Estimated by a model fitted to DFT

## Ti3O(0001)/TiRu(100) interface
surrogate r2SCAN+rVV10 results
work of separation: 5.57 J m-2

## CaTi2O4(001)/ZnCl2(010) interface
surrogate r2SCAN+rVV10 results
remark: this method failed a lab check: work of separation
work of separation: 1.39 J m-2

## LaZn5(0001)/ScPd3(111) interface
surrogate r2SCAN+rVV10 results
work of separation: 3.38 J m-2

## Zr(0001) on V-ended VB2(0001) (aluminium diboride structure)
surrogate r2SCAN+rVV10 results
remark: this method has passed no lab check, and failed one on pairs that react
work of separation: 4.37 J m-2

## TaB(111)/In(001) interface
surrogate r2SCAN+rVV10 results
work of separation: 2.4 J m-2

## Fe3Si(111)/NiCl2(0001) interface
surrogate r2SCAN+rVV10 results
remark: this method failed a lab check: work of separation
work of separation: 0.34 J m-2

## Ir(001) on CoSi2(110) (fluorite structure)
surrogate r2SCAN+rVV10 results
remark: this method has passed no lab check, and failed one on pairs that react
work of separation: 5.15 J m-2

## PdCoO2(01-12)/BaSnO3(100) interface
surrogate r2SCAN+rVV10 results
remark: this method failed a lab check: work of separation
work of separation: 2.08 J m-2

## Cu(110)/MgV2O6(10-1) interface
surrogate r2SCAN+rVV10 results
remark: this method failed a lab check: work of separation
work of separation: 1.1 J m-2

## Pd4S(110)/CaCd2P2(0001) interface
surrogate r2SCAN+rVV10 results
remark: this method failed a lab check: work of separation
work of separation: 2.2 J m-2

## TaAs2(20-1)/Rb2O(111) interface
surrogate r2SCAN+rVV10 results
remark: this method failed a lab check: work of separation
work of separation: 0.64 J m-2

## PtGe(011)/Co2FeAl(111) interface
surrogate r2SCAN+rVV10 results
work of separation: 3.3 J m-2

## CuZn(110)/LiAlO2(100) interface
surrogate r2SCAN+rVV10 results
remark: this method failed a lab check: a work of adhesion's change between two substrates
work of separation: 0.52 J m-2

## Pa(110)/NaF(100) interface
surrogate r2SCAN+rVV10 results
remark: this method failed a lab check: work of separation
work of separation: 0.85 J m-2

## Pd4S(110)/ZnAs(010) interface
surrogate r2SCAN+rVV10 results
remark: this method failed a lab check: work of separation
work of separation: 2.61 J m-2

## GaAs(111)A/Ba2PCl(0001) interface
surrogate r2SCAN+rVV10 results
work of separation: 0.6 J m-2

## NdS(100)/Ar(100) interface
surrogate r2SCAN+rVV10 results
remark: this method failed a lab check: work of separation
work of separation: 0.19 J m-2

## Ir(111)/Ti-terminated Ti3AlC2(0001) interface
surrogate r2SCAN+rVV10 results
remark: this method has passed no lab check, and failed one on pairs that react
work of separation: 6.04 J m-2

## NiAl(110)/CuS2(100) interface
surrogate r2SCAN+rVV10 results
work of separation: 1.32 J m-2

## Pd7Se2(10-1)/MgS(100) interface
surrogate r2SCAN+rVV10 results
remark: this method failed a lab check: work of separation
work of separation: 1.05 J m-2

## cubic ZnS(110)/Ag2O(110) interface
surrogate r2SCAN+rVV10 results
work of separation: 1.14 J m-2

## HgIn(01-12)/TaSb2(20-1) interface
surrogate r2SCAN+rVV10 results
work of separation: 1.15 J m-2

## Zr(0001)/TiN(001) interface
surrogate r2SCAN+rVV10 results
remark: this method has passed no lab check, and failed one on pairs that react
work of separation: 3.25 J m-2

## Os(10-11)/Mo5Si3(100) interface
surrogate r2SCAN+rVV10 results
work of separation: 5.38 J m-2

## Pm-3m RuAl(111) on P4/mbm RbAlF4(001)
surrogate r2SCAN+rVV10 results
remark: this method failed a lab check: work of separation
work of separation: 0.28 J m-2

## Zr9S2(001)/Ti5Si4(001) interface
surrogate r2SCAN+rVV10 results
work of separation: 3.97 J m-2

## Cr2AlC(10-10)/CuInSe2(101) interface
surrogate r2SCAN+rVV10 results
remark: this method failed a lab check: work of separation
work of separation: 1.29 J m-2

## Al(001)/Mo5Si3(101) interface
surrogate r2SCAN+rVV10 results
remark: this method has passed no lab check, and failed one on pairs that react
work of separation: 3.34 J m-2

## Fdd2 Y3Ge5(001) on Pna21 ZnCl2(010)
surrogate r2SCAN+rVV10 results
remark: this method failed a lab check: work of separation
work of separation: 0.67 J m-2

## Li3Sb(100)/BaSe(100) interface
surrogate r2SCAN+rVV10 results
work of separation: 0.83 J m-2

## Ta(110) on MoB(112) (α-MoB structure)
surrogate r2SCAN+rVV10 results
remark: this method has passed no lab check, and failed one on pairs that react
work of separation: 5.08 J m-2

## Ta2C(10-10)/RbHoS2(10-11) interface
surrogate r2SCAN+rVV10 results
remark: this method failed a lab check: work of separation
work of separation: 1.93 J m-2